These calculated values have been blurred a little, so none is exact.

In approximate r2SCAN meta-GGA, the transition level above valence band (0/-1) associated with a pair made of C-site Cl and a C vacancy in 4H-SiC (remark: Cl_C–v_C(0) has rearranged away from the named sites; Cl_C–v_C(-1) has rearranged away from the named sites) is 3.1 eV.
Note on the Ba2ZrS4(001) (I4/mmm)/CdZnTe2(100) (P-4m2) [zincblende (110)] heterojunction: conduction offset (film less substrate) with approximate r²SCAN+rVV10 with HSE06 band edges is -1.50 eV.
Our approximate r²SCAN+rVV10 with HSE06 band edges estimate of the electron barrier from the lower sheet into the upper for a bilayer with LaOBr on top of MoSeTe is 0.8 eV.
We report the approximate r2SCAN meta-GGA top of the highest hop in which the guest moves for Ca migration by the vacancy mechanism in Al2O3 (C2/m, θ-phase, on Al's site, paired with a vacancy of Al, charge -4) (remark: r2SCAN's barrier changed by +0.33 eV from the smaller supercell to the larger, so it may not be converged in the cell's size) as about 1.9 eV.
As for the largely disordered Pt3La/a-Al2O3 interface, with 4.5 interfacial O atoms per nm² (remark: a learned potential made the glass), the unrelaxed work of separation with approximate r2SCAN meta-GGA comes out at 3.2 J/m².
If you need the binding energy (positive if they attract) (between neutral defects) for a pair made of In-site Mg and a P vacancy in InP, approximate HSE06 hybrid DFT gives 2.22 eV.
In this work, the unrelaxed work of separation for the largely disordered Ni3Ba/a-ZrO2 interface, with 4.5 interfacial O atoms per nm² (remark: a learned potential made the glass) at the approximate r2SCAN meta-GGA level is about 2.75 J/m².
For a pair made of substitutional Si and the H interstitial in cubic C (Fd-3m) (remark: Si_C–H_i(0) is lower with its parts further apart), the binding energy (positive if they attract) (between neutral defects) at the approximate HSE06 hybrid DFT level of theory is -0.3 eV.
The predicted lowest energy found relative to the nearest pair (charge 0, 4.36 Å apart) for a pair made of antisite C on the Si sublattice and antisite C on the Si sublattice in beta-SiC, using approximate r2SCAN meta-GGA, is about -0.35 eV.
Property: binding energy (positive if they attract) (between neutral defects); system: Cl on S's site next to Re on Mo's site in 2H-MoS2 (P63/mmc) (remark: the donor level of Re_Mo is probably too deep); approximate HSE06 hybrid DFT value: about 0.4 eV.
For the segregation energy (from the interior of Ge) for Be replacing Ge or Si at the interface between Ge and the Si(001) substrate (1.69×10¹⁴ per cm²), the approximate HSE06 hybrid DFT value is 0.2 eV.
Going by approximate r²SCAN+rVV10 with HSE06 band edges, the conduction offset (film less substrate) for the KZnF3(100) (Pm-3m)/MgSiAs2(001) (I-42d) heterojunction should be about 1.13 eV.
The value we adopt for the approximate r2SCAN meta-GGA transition level above valence band (0/-1) of a pair made of Si-site Al and Hf-site Ti in zircon-type HfSiO4 is about 0.3 eV.
